Machine-learning estimates, not calculations

At the ML-r2SCAN+rVV10 level, the rhombohedral RbHoS2(11-20)/orthorhombic YCuS2(001) interface shows a work of separation of 0.54 J/m².